Estimated by a model fitted to DFT

ScPt (110) (Pm-3m) on Fe3Al (110) (Fm-3m)
functional: surrogate r²SCAN+rVV10
work of interfacial separation: 3.2 J/m²